Surrogate-model predictions

BeO (space group P63mc), N migration by the interstitial mechanism, wurtzite, charge +3 | surrogate r2SCAN meta-GGA | migration barrier: 2.31 eV
ordered ferroelectric Hf₀.₅Zr₀.₅O₂ (space group Pc, no. 7), Mn hopping between interstitial positions, neutral | estimated r2SCAN meta-GGA | migration barrier: 1.86 eV
zincblende ZnTe (space group F-43m, no. 216), Si hopping between interstitial positions, +2 charge state | ML-estimated HSE06 hybrid DFT | migration barrier: 0.82 eV
TiO2 (space group P42/mnm), F migration by the interstitial mechanism, rutile, charge -1 | ML-estimated r2SCAN meta-GGA | migration barrier: 0.6 eV